ML-r²SCAN predicts that LiZnSi22As9 in P4/nmm (at 300 K) has a lattice thermal conductivity without isotope scattering of 7.8 W/(m K). ML-HSE06 gives CaF8Y2 in Cm, #8 an estimated bandgap energy of 9.54 eV. ML-r²SCAN gives Al5LaZn7 in Imm2, #44 a G of 41.7 GPa. ML-r²SCAN predicts that Ca6O8Te in Fm-3m, #225 has an electronic dielectric constant of 3.54. ML-r²SCAN gives Ge4Sc3Zn4 in Immm, #71 a ΔEf of -0.46 eV/atom. ML-r2SCAN+rVV10 gives a (10-11)-oriented Ba2Cu2Ge2La surface in R-3m, #166 a surface energy σ of 0.75 J m⁻². ML-r²SCAN predicts that CuBS2 in R-3m has an intrinsic resistivity at 300 K of 41.2 uOhm cm. ML-HSE06 predicts that the N self-interstitial in LaN2Sc in R-3m, #166 (remark: further charges may be stable) has a (-/0) acceptor level above the valence band of 0.66 eV.